a-Si-Ta-O-N (cation ratio Si:Ta = 83:17, N/(N+O) = 0.16)
functional: ML-r2SCAN+rVV10
remark: a learned potential made the glass
Young's modulus: 87 GPa